Properties predicted by machine learning (not simulated directly)

formula	space group	system	functional	remark	result
AlZnAgO3	R3m, No. 160	-	ML-HSE	-	ε∞ 4.25
V2FeO2N3	Cmcm	temperature: 300	ML-r²SCAN	-	lattice contribution to the thermal conductivity at 300 K (directional average, single isotope per element, r2SCAN + BTE) 15.7 W/(m·K)
Pt2CrSi3	Pmc21, No. 26	-	ML-r²SCAN	-	plasma frequency 2.99 eV
amorphous Ge28Te54Se9S9	-	-	ML-r²SCAN	a learned potential made the glass	low-frequency dielectric constant 20.4